Properties predicted by machine learning for real and hypothetical materials (not simulated directly).

ML-HSE06 + spin-orbit coupling run on GaAs₁₋ₓPₓ (x = 0.875)/Al₀.₂₅Ga₀.₇₅As₀.₅₆₂₅P₀.₄₃₇₅ heterojunction grown on In₀.₃₁₂₅Al₀.₆₈₇₅P(001) (remark: this method failed a lab check) finished: VBO (GaAs₀.₁₂₅P₀.₈₇₅ − Al₀.₂₅Ga₀.₇₅As₀.₅₆₂₅P₀.₄₃₇₅) = 0.0 eV
ML-HSE06 + spin-orbit coupling run on In₀.₆₂₅Ga₀.₃₇₅As₀.₅₆₂₅Sb₀.₄₃₇₅/Zn₀.₅₆₂₅Mg₀.₄₃₇₅Se₀.₃₁₂₅Te₀.₆₈₇₅ heterojunction grown on CdTe(001) (remark: this method failed a lab check) finished: VBO (In₀.₆₂₅Ga₀.₃₇₅As₀.₅₆₂₅Sb₀.₄₃₇₅ − Zn₀.₅₆₂₅Mg₀.₄₃₇₅Se₀.₃₁₂₅Te₀.₆₈₇₅) = 0.8 eV
ML-HSE06 + spin-orbit coupling run on ZnₓCd₁₋ₓSe (x = 0.3125)/GaAs₁₋ₓSbₓ (x = 0.4375) heterojunction grown on In₀.₂₅Ga₀.₇₅As(001) (remark: this method failed a lab check) finished: VBO (Zn₀.₃₁₂₅Cd₀.₆₈₇₅Se − GaAs₀.₅₆₂₅Sb₀.₄₃₇₅) = -1.2 eV
ML-HSE06 + spin-orbit coupling run on indium arsenide/Zn₀.₉₃₇₅Mg₀.₀₆₂₅S₀.₃₁₂₅Se₀.₆₈₇₅ heterojunction grown on GaAs(110) (remark: this method failed a lab check) finished: VBO (InAs − Zn₀.₉₃₇₅Mg₀.₀₆₂₅S₀.₃₁₂₅Se₀.₆₈₇₅) = 1.5 eV
ML-HSE06 + spin-orbit coupling run on AlₓGa₁₋ₓSb (x = 0.125)/InₓAl₁₋ₓAs (x = 0.4375) heterojunction grown on InP(001) (remark: this method failed a lab check) finished: VBO (Al₀.₁₂₅Ga₀.₈₇₅Sb − In₀.₄₃₇₅Al₀.₅₆₂₅As) = 1.1 eV
ML-HSE06 + spin-orbit coupling run on MgS₁₋ₓSeₓ (x = 0.4375)/magnesium sulfide heterojunction grown on GaAs(001) (remark: this method failed a lab check) finished: VBO (MgS₀.₅₆₂₅Se₀.₄₃₇₅ − MgS) = 0.6 eV
ML-HSE06 + spin-orbit coupling run on AlAs₁₋ₓPₓ (x = 0.375)/AlₓIn₁₋ₓAs (x = 0.6875) heterojunction grown on GaAs(001) (remark: this method failed a lab check) finished: VBO (AlAs₀.₆₂₅P₀.₃₇₅ − Al₀.₆₈₇₅In₀.₃₁₂₅As) = -0.5 eV
ML-HSE06 + spin-orbit coupling run on InₓGa₁₋ₓAs (x = 0.875)/ZnS₁₋ₓSeₓ (x = 0.8125) heterojunction grown on In₀.₆₂₅Al₀.₃₇₅As(001) (remark: this method failed a lab check) finished: VBO (In₀.₈₇₅Ga₀.₁₂₅As − ZnS₀.₁₈₇₅Se₀.₈₁₂₅) = 0.8 eV
ML-HSE06 + spin-orbit coupling run on In0.1875Ga0.8125P/AlAs0.9375P0.0625 on GaAs(001) (remark: this method failed a lab check) finished: VBO (In₀.₁₈₇₅Ga₀.₈₁₂₅P − AlAs₀.₉₃₇₅P₀.₀₆₂₅) = 0.2 eV
ML-HSE06 + spin-orbit coupling run on aluminum antimonide/InₓGa₁₋ₓSb (x = 0.5) heterojunction grown on GaSb(110) (remark: this method failed a lab check) finished: VBO (AlSb − In₀.₅Ga₀.₅Sb) = -0.6 eV
ML-HSE06 + spin-orbit coupling run on InₓGa₁₋ₓAs (x = 0.375)/GaAs₀.₃₇₅P₀.₂₅Sb₀.₃₇₅ heterojunction grown on GaAs(110) (remark: this method failed a lab check) finished: VBO (In₀.₃₇₅Ga₀.₆₂₅As − GaAs₀.₃₇₅P₀.₂₅Sb₀.₃₇₅) = -0.2 eV
ML-HSE06 + spin-orbit coupling run on Cd0.3125Mg0.6875S/In0.0625Al0.625Ga0.3125As0.9375Sb0.0625 on GaAs(001) (remark: this method failed a lab check) finished: VBO (Cd₀.₃₁₂₅Mg₀.₆₈₇₅S − In₀.₀₆₂₅Al₀.₆₂₅Ga₀.₃₁₂₅As₀.₉₃₇₅Sb₀.₀₆₂₅) = -2.0 eV
ML-HSE06 + spin-orbit coupling run on In0.0625Ga0.9375As0.8125Sb0.1875/AlAs0.1875Sb0.8125 on In0.25Al0.75As(001) (remark: this method failed a lab check) finished: VBO (In₀.₀₆₂₅Ga₀.₉₃₇₅As₀.₈₁₂₅Sb₀.₁₈₇₅ − AlAs₀.₁₈₇₅Sb₀.₈₁₂₅) = -0.2 eV
ML-HSE06 + spin-orbit coupling run on Al0.875Ga0.125Sb/GaAs0.0625Sb0.9375 on GaSb(001) (remark: this method failed a lab check) finished: VBO (Al₀.₈₇₅Ga₀.₁₂₅Sb − GaAs₀.₀₆₂₅Sb₀.₉₃₇₅) = -0.4 eV
ML-HSE06 + spin-orbit coupling run on In₀.₄₃₇₅Al₀.₅₆₂₅As₀.₄₃₇₅P₀.₅₆₂₅/InAs₁₋ₓPₓ (x = 0.75) heterojunction grown on InP(110) (remark: this method failed a lab check) finished: VBO (In₀.₄₃₇₅Al₀.₅₆₂₅As₀.₄₃₇₅P₀.₅₆₂₅ − InAs₀.₂₅P₀.₇₅) = -0.2 eV
ML-HSE06 + spin-orbit coupling run on In₀.₅Al₀.₅As₀.₅₆₂₅Sb₀.₄₃₇₅/In₀.₁₈₇₅Al₀.₈₁₂₅As₀.₁₈₇₅Sb₀.₈₁₂₅ heterojunction grown on AlAs₀.₂₅Sb₀.₇₅(001) (remark: this method failed a lab check) finished: VBO (In₀.₅Al₀.₅As₀.₅₆₂₅Sb₀.₄₃₇₅ − In₀.₁₈₇₅Al₀.₈₁₂₅As₀.₁₈₇₅Sb₀.₈₁₂₅) = -0.1 eV